Estimates, from a fitted model

Columns: ML-estimated volume per atom [Å³]; ML-estimated Debye characteristic temperature [K]; ML-estimated shear modulus [GPa]; ML-estimated room-temperature thermal conductivity [W/(m K)]
KSc3SiBi6S11 | 24.8, 210, 20, 0.68
H7C6SBrP2O3 | 12.73, 230, 6.0, 1.77
C5H4CrO3N2Cl3 | 14.79, 250, 8.0, 2.10
Si2NiB2 | 10.30, 670, 100, 34.5
K2PtS3 (#15) | 25.7, 200, 13, 1.71
In2NaO4Tb | 14.01, 370, 52, 3.05
As7Eu6Pb3S25Tl3 | 24.8, 200, 17, 0.69
CdZr | 21.5, 260, 37, 29.4
BCr3Nd4O12 | 11.44, 520, 90, 2.91
C6H2F2ClO | 12.57, 210, 4.2, 2.26
Fe0.97Sb1.99As0.004P0.016O4 | 15.56, 260, 20, 2.33
KNiO3 | 14.00, 320, 21, 4.75
Cu3DyO12Se3 | 13.38, 340, 31, 1.86
BeNa2O4Se | 12.60, 410, 27, 2.09
Cl2Mg2O3S | 17.61, 330, 17, 2.70
EuK4S8Sb2 | 28.3, 200, 11, 0.93